| Crystal | Functional | Remark | Result |
|---|---|---|---|
| InGaAs (In fraction 0.75)/In0.875Ga0.125As0.875Sb0.125 heterojunction, coherently strained to (001)-oriented InP | ML-HSE06 with spin–orbit coupling | this method failed a lab check | barrier height for holes going from In0.75Ga0.25As to In0.875Ga0.125As0.875Sb0.125 -0.22 eV |
| In0.25Ga0.75As/AlAs0.75P0.25 on GaAs(001) | ML-HSE06 with spin–orbit coupling | this method failed a lab check | barrier height for holes going from In0.25Ga0.75As to AlAs0.75P0.25 0.77 eV |
| In0.5Al0.5P/Al0.6875Ga0.3125As0.875P0.125 on Ge(110) | ML-HSE06 with spin–orbit coupling | this method failed a lab check | barrier height for holes going from In0.5Al0.5P to Al0.6875Ga0.3125As0.875P0.125 -0.33 eV |
| InGaAs (In fraction 0.375)/GaAsSb (Sb fraction 0.5) heterojunction, coherently strained to (110)-oriented GaAs0.1Sb0.9 | ML-HSE06 with spin–orbit coupling | this method failed a lab check | barrier height for holes going from In0.375Ga0.625As to GaAs0.5Sb0.5 -0.26 eV |
| ZnMgS (Zn fraction 0.5625)/ZnCdS (Zn fraction 0.3125) heterojunction, coherently strained to (001)-oriented Ge0.9Sn0.1 | ML-HSE06 with spin–orbit coupling | this method failed a lab check | barrier height for holes going from Zn0.5625Mg0.4375S to Zn0.3125Cd0.6875S -0.23 eV |
| InGaAs (In fraction 0.4375)/MgSe heterojunction, coherently strained to (001)-oriented InP | ML-HSE06 with spin–orbit coupling | this method failed a lab check | barrier height for holes going from In0.4375Ga0.5625As to MgSe 1.85 eV |
| ZnCdSe (Zn fraction 0.375)/In0.5Ga0.5As0.3125P0.6875 heterojunction, coherently strained to (001)-oriented AlAs0.625Sb0.375 | ML-HSE06 with spin–orbit coupling | this method failed a lab check | barrier height for holes going from Zn0.375Cd0.625Se to In0.5Ga0.5As0.3125P0.6875 -0.59 eV |
| ZnCdSe (Zn fraction 0.5625)/Cd0.5625Mg0.4375S0.1875Se0.8125 heterojunction, coherently strained to (110)-oriented CdS0.75Te0.25 | ML-HSE06 with spin–orbit coupling | this method failed a lab check | barrier height for holes going from Zn0.5625Cd0.4375Se to Cd0.5625Mg0.4375S0.1875Se0.8125 0.46 eV |
| InAlN (In fraction 0.1875)/AlGaN (Al fraction 0.125) heterojunction, coherently strained to (0001)-oriented ZnO | ML-HSE06 with spin–orbit coupling | this method failed a lab check | barrier height for holes going from In0.1875Al0.8125N to Al0.125Ga0.875N -0.28 eV |
| InGaAs (In fraction 0.875)/In0.125Ga0.875As0.25P0.75 heterojunction, coherently strained to (001)-oriented InP | ML-HSE06 with spin–orbit coupling | this method failed a lab check | barrier height for holes going from In0.875Ga0.125As to In0.125Ga0.875As0.25P0.75 0.14 eV |
| Al0.125Ga0.875As0.5625Sb0.4375/GaSb heterojunction, coherently strained to (110)-oriented GaAs0.75Sb0.25 | ML-HSE06 with spin–orbit coupling | this method failed a lab check | barrier height for holes going from Al0.125Ga0.875As0.5625Sb0.4375 to GaSb -0.63 eV |
| In0.125Al0.5625Ga0.3125N/AlGaN (Al fraction 0.125) heterojunction, coherently strained to (0001)-oriented AlN | ML-HSE06 with spin–orbit coupling | this method failed a lab check | barrier height for holes going from In0.125Al0.5625Ga0.3125N to Al0.125Ga0.875N -0.13 eV |
| InAs/In0.3125Al0.6875As0.4375Sb0.5625 heterojunction, coherently strained to (110)-oriented InAs0.9375Sb0.0625 | ML-HSE06 with spin–orbit coupling | this method failed a lab check | barrier height for holes going from InAs to In0.3125Al0.6875As0.4375Sb0.5625 -0.16 eV |
| In0.375Al0.5625Ga0.0625As0.25Sb0.75/In0.4375Al0.375Ga0.1875As heterojunction, coherently strained to (001)-oriented InP | ML-HSE06 with spin–orbit coupling | this method failed a lab check | barrier height for holes going from In0.375Al0.5625Ga0.0625As0.25Sb0.75 to In0.4375Al0.375Ga0.1875As 0.76 eV |
| InSb/In0.25Al0.75As0.875P0.125 heterojunction, coherently strained to (001)-oriented InP | ML-HSE06 with spin–orbit coupling | this method failed a lab check | barrier height for holes going from InSb to In0.25Al0.75As0.875P0.125 1.47 eV |
| InAs0.75Sb0.25/In0.125Al0.625Ga0.25Sb on GaAs(001) | ML-HSE06 with spin–orbit coupling | this method failed a lab check | barrier height for holes going from InAs0.75Sb0.25 to In0.125Al0.625Ga0.25Sb -0.22 eV |